Estimated by a model fitted to DFT

Crystal  Functional  Remark  Work of separation [J/m²]
Pm-3m HfRu(111) on P-3c1 Mg4Ta2O9(0001)  ML-r2SCAN+rVV10  this method failed a lab check: work of separation  1.6
film of orthorhombic SrNbO3 (010) on cubic PtP2 (100)  ML-r2SCAN+rVV10  this method failed a lab check: work of separation  2.3
film of Nb (110) on Ta-terminated tungsten carbide-structured TaN (10−11)  ML-r2SCAN+rVV10  this method has passed no lab check, and failed one on pairs that react  4.6
film of tetragonal TiAlN2 (001) [rock salt (100)] on rhombohedral KLaS2 (10-14)  ML-r2SCAN+rVV10  this method failed a lab check: work of separation  0.8
P4/mmm CuAu(110) on F-43m BP(110)  ML-r2SCAN+rVV10  this method failed a lab check: work of separation  2.1
film of tetragonal HfH2 (112) on tetragonal V3S (110)  ML-r2SCAN+rVV10  -  3
I4/mmm Pa(110) on Pm-3m SrMg(100)  ML-r2SCAN+rVV10  -  1.9
film of cubic TiRu (110) on SiO2 (100) [P41212]  ML-r2SCAN+rVV10  this method failed a lab check: work of separation  2.8
P63/mcm Hf5Ge3(0001) on R-3m CuInO2(01-12)  ML-r2SCAN+rVV10  this method failed a lab check: work of separation  2.8
film of cubic Co2FeAl (100) on tetragonal MnPd (101)  ML-r2SCAN+rVV10  -  3.5
film of cubic Ni (111) on cubic AlP (111)A  ML-r2SCAN+rVV10  this method failed a lab check: work of separation  2.9
Fm-3m TaN(100) on Pm-3m TmIn3(100)  ML-r2SCAN+rVV10  -  2.3
film of orthorhombic SrBi2Ta2O9 (100) on cubic MgAl2O4 (110)  ML-r2SCAN+rVV10  -  2.1
Fd-3m NdPt2(110) on Pnma Sb2S3(100)  ML-r2SCAN+rVV10  this method failed a lab check: work of separation  1.7
film of tetragonal VNi3 (001) on cubic RbI (100)  ML-r2SCAN+rVV10  this method failed a lab check: work of separation  0.6
film of tetragonal V3S (100) on cubic CoAl (110)  ML-r2SCAN+rVV10  -  3.5